Estimated by a model fitted to DFT

Calculations on a Se substitutional on O neighboring a Ti substitutional on Be (Se$_{O}$–Ti$_{Be}$) in bromellite (BeO) with ML-predicted hybrid DFT (HSE06) (remark: shallow levels aren't counted) yield a double donor level (2+/+) above E$_v$ of 4.11 eV.